# ML estimates for materials that may not exist

Mg<sub>2</sub>NiAg<sub>5</sub>B<sub>2</sub> [No. 127], B vacancy hopping, path: the easiest; ML-r2SCAN on a learned potential's paths; migration energy: 1.51 eV
Cu<sub>3</sub>(PO<sub>4</sub>)<sub>2</sub> [No. 146], Cu<sub>i</sub> diffusion, ion charge: 2, path: the easiest; ML-r2SCAN on a learned potential's paths; migration energy: 0.64 eV
Sc2Ge2O7 [Fdd2], Sc migration by the vacancy mechanism, charge: 2, path: the easiest; ML-r2SCAN on a learned potential's paths; migration energy: 1.94 eV
CaBe<sub>3</sub>Te<sub>4</sub> [No. 215], Ca<sub>i</sub> diffusion, ion charge: 2, path: the easiest; ML-r2SCAN+rVV10 on a learned potential's paths; migration energy: 0.53 eV
CdBeS<sub>2</sub> [No. 26], Be vacancy hopping, ion charge: 2, path: the easiest; ML-HSE06 on a learned potential's paths; migration energy: 1.37 eV
Na2InGaSiGe13 [Cm], Na migration by the vacancy mechanism, path: the easiest; ML-r2SCAN on a learned potential's paths; migration energy: 0.63 eV
Sr<sub>2</sub>PaP<sub>3</sub> [No. 70], P<sub>i</sub> diffusion, path: the easiest; ML-HSE06 on a learned potential's paths; migration energy: 0.84 eV
Sr<sub>2</sub>Sc<sub>2</sub>O<sub>5</sub> [No. 119], O vacancy hopping, ion charge: -2, path: the easiest; ML-r2SCAN on a learned potential's paths; migration energy: 0.56 eV
AgB<sub>3</sub>Au<sub>2</sub>S<sub>6</sub> [No. 102], Ag<sub>i</sub> diffusion, ion charge: 1, path: the easiest; ML-HSE06 on a learned potential's paths; migration energy: 0.18 eV
SrHfO<sub>3</sub> [No. 62], O vacancy hopping, path: the easiest; ML-r2SCAN on a learned potential's paths; migration energy: 0.64 eV
ZnS [No. 186], Zn<sub>i</sub> diffusion, ion charge: 2, path: the easiest; ML-HSE06 on a learned potential's paths; migration energy: 0.60 eV
HgMgTe<sub>2</sub> [No. 115], Mg vacancy hopping, ion charge: 2, path: the easiest; ML-HSE06 on a learned potential's paths; migration energy: 0.89 eV
MgTe [F-43m], Mg migration by the interstitial mechanism, charge: 2, path: the easiest; ML-r2SCAN+rVV10 on a learned potential's paths; migration energy: 0.71 eV
Ca<sub>3</sub>Al<sub>2</sub>O<sub>6</sub> [No. 139], Ca<sub>i</sub> diffusion, ion charge: 2, path: the easiest; ML-HSE06 on a learned potential's paths; migration energy: 0.67 eV
ScPd8 [I4/mmm], Pd migration by the vacancy mechanism, path: the easiest; ML-r2SCAN on a learned potential's paths; migration energy: 0.95 eV
Ba5Sn2As6 [Pbam], Ba migration by the vacancy mechanism, charge: 2, path: the easiest; ML-HSE06 on a learned potential's paths; migration energy: 0.69 eV
HgGaGeSi<sub>4</sub>As<sub>3</sub> [No. 1], Ge vacancy hopping, ion charge: 3, path: the easiest; ML-r2SCAN+rVV10 on a learned potential's paths; migration energy: 1.72 eV
Fr2KI3 [P-3m1], K migration by the vacancy mechanism, charge: 1, path: the easiest; ML-HSE06 on a learned potential's paths; migration energy: 0.63 eV
K<sub>2</sub>Se<sub>3</sub> [No. 36], K<sub>i</sub> diffusion, ion charge: 1, path: the easiest; ML-HSE06 on a learned potential's paths; migration energy: 0.22 eV
Cu(VF<sub>6</sub>)F [No. 74], Cu vacancy hopping, ion charge: 2, path: the easiest; ML-HSE06 on a learned potential's paths; migration energy: 1.18 eV
Ba<sub>4</sub>ScNb<sub>2</sub>BiS<sub>12</sub> [No. 147], Ba<sub>i</sub> diffusion, ion charge: 2, path: the easiest; ML-HSE06 on a learned potential's paths; migration energy: 0.80 eV
CdGeAs<sub>2</sub> [No. 122], Cd<sub>i</sub> diffusion, ion charge: 2, path: the easiest; ML-r2SCAN on a learned potential's paths; migration energy: 0.35 eV
YPd2Ag3 [P6/mmm], Ag migration by the vacancy mechanism, path: the easiest; ML-r2SCAN on a learned potential's paths; migration energy: 0.60 eV
Nb<sub>4</sub>InC<sub>2</sub>Bi [No. 187], Nb vacancy hopping, path: the easiest; ML-r2SCAN on a learned potential's paths; migration energy: 2.97 eV